Surrogate-model predictions for known or invented materials (not calculations)

La6Mg2Al3Ni21Ir12 (P4mm) | ML-DFT-r2SCAN | plasma frequency 2.33 eV
K2PtRh2O6 (31-2) (#12) | ML-DFT-r2SCAN | ionization energy 3.54 eV
BiRuF8 (#141) | ML-DFT-r2SCAN | bulk modulus 37.4 GPa
SrSnO3/LaScO3 on SrTiO3(001) | an ML model of a dielectric-dependent hybrid with spin–orbit coupling (remark: this method failed a lab check) | hole barrier from the first layer into the second -0.84 eV